Approximate values from a learned model:

| Formula | Space group | Functional | Pressure derivative of the band gap [meV/GPa] |
|---|---|---|---|
| Rb2PtS2 | No. 164 | ML-r2SCAN meta-GGA | 19 |
| Mg3BN3 | No. 194 | ML-r2SCAN meta-GGA | 14 |
| Ba(GeF4)(SnF6) | No. 189 | ML-r2SCAN meta-GGA | 49 |
| Si14H14N8NiO2 | No. 14 | ML-r²SCAN+rVV10 | -70 |
| NaAgZrSe3 | No. 11 | ML-r2SCAN meta-GGA | -31 |
| (NH4)2TiTa4O13 | No. 2 | ML-r²SCAN+rVV10 | 10 |
| AgAlO2 | No. 166 | ML-r2SCAN meta-GGA | 12 |
| Rb4Ni3O6 | No. 6 | ML-r²SCAN+U | -8 |
| Ca2Ag3RuO6 | No. 12 | ML-r2SCAN meta-GGA | -7 |
| ZrSnO3 | No. 87 | ML-r²SCAN+rVV10 | -154 |
| Ba2ZnV2O8 | No. 166 | ML-r2SCAN meta-GGA | 5 |
| CsReBr4 | No. 61 | ML-r²SCAN+rVV10 | -44 |
| Cr7Cu3Bi3HO24 | No. 35 | ML-r²SCAN+U | -5 |
| Cs2TeI6 | Fm-3m | ML-r²SCAN+rVV10 | -143 |
| La3Sc3In2O12 | No. 20 | ML-r2SCAN meta-GGA | 28 |
| Cu2MgGeSe4 | No. 121 | ML-r2SCAN meta-GGA | 54 |
| CaMn2Si3RuO12 | No. 6 | ML-r²SCAN+U | -2 |
| Ag(XeF2)2(SbF6) | No. 2 | ML-r²SCAN+rVV10 | -56 |
| Sc3SbO7 | No. 63 | ML-r2SCAN meta-GGA | 18 |
| Sr2TlSbO6 | P21/c | ML-r2SCAN meta-GGA | 43 |
| ordered MgSe0.5S0.5 | No. 115 | ML-r2SCAN meta-GGA | 82 |
| La10Te2Se3O30 | No. 150 | ML-r2SCAN meta-GGA | 8 |
| Zn(O2)(SeO3) | No. 19 | ML-r2SCAN meta-GGA | -13 |
| Ni7Al2O10 | No. 51 | ML-r²SCAN+U+rVV10 | -2 |
| Ca4SiN4 | P21/c | ML-r2SCAN meta-GGA | 31 |
| ordered InTe0.5Se2.5 | No. 160 | ML-r²SCAN+rVV10 | -52 |
| Rb2Ti(BrO3)6 | No. 148 | ML-r2SCAN meta-GGA | -25 |
| Ti(SeO3)2 | No. 205 | ML-r2SCAN meta-GGA | 25 |
| Au2SiS3 | No. 36 | ML-r2SCAN meta-GGA | -169 |
| GdPdSb | F-43m | ML-r2SCAN meta-GGA | 2 |